Estimated by a model fitted to DFT

ML-estimated r2SCAN+rVV10 run on hexagonal BN(0001)/tetragonal FeGa₃(111) interface finished: work per unit area to separate the interface into two free surfaces = 0.34 J/m²
ML-estimated r2SCAN+rVV10 run on TiSi₂(010) (Fddd)/trigonal La₂O₂S(0001) interface (remark: this method failed a lab check: work of separation) finished: work per unit area to separate the interface into two free surfaces = 1.15 J/m²
ML-estimated r2SCAN+rVV10 run on rhombohedral LiPb(01-12)/orthorhombic Sr₃GeO(001) interface (remark: this method failed a lab check: work of separation) finished: work per unit area to separate the interface into two free surfaces = 0.84 J/m²
ML-estimated r2SCAN+rVV10 run on P-3m1 ZrTe2(0001) on Fm-3m Fe3Si(111) finished: work per unit area to separate the interface into two free surfaces = 2.15 J/m²
ML-estimated r2SCAN+rVV10 run on cubic LaRh₂(110)/tetragonal AlGaAs₂(112) [zincblende (110)] interface (remark: this method failed a lab check: work of separation) finished: work per unit area to separate the interface into two free surfaces = 2.43 J/m²
ML-estimated r2SCAN+rVV10 run on tetragonal PtS(101)/tetragonal Cu₂WS₄(001) interface finished: work per unit area to separate the interface into two free surfaces = 0.24 J/m²
ML-estimated r2SCAN+rVV10 run on Y(0001) on ZrO2(210) (polar orthorhombic hafnia structure) (remark: this method failed a lab check: a work of adhesion's change between two substrates) finished: reversible work per unit area to separate the interface into two free surfaces = 2.29 J/m²
ML-estimated r2SCAN+rVV10 run on cubic VN(100)/hexagonal Cr₂AlC(10-10) interface finished: work per unit area to separate the interface into two free surfaces = 1.59 J/m²